Surrogate-model predictions

At the estimated r2SCAN level, W interstitial [+6] in wurtzite BeO shows a kinetic barrier to long-range diffusion of 3.69 eV.